Surrogate-model predictions

Calculations on a nearest-neighbor pair of a V_Hf vacancy and substitutional lithium on the hafnium sublattice in HfZrO4 in Pc (an ordered alloy) with ML-HSE06 (remark: shallow levels aren't counted) yield a ε(-1/-2) measured down from the conduction band edge of 3.9 eV.